Task: estimate the ML-r2SCAN shifted to the HSE06 gap result for BaGaF5 (P212121).
Answer: refractive index at long wavelengths 1.506

Task: estimate the ML-r2SCAN shifted to the HSE06 gap result for magnesium antimonate (MgSb2O6) (P-31m).
Answer: refractive index at long wavelengths 1.86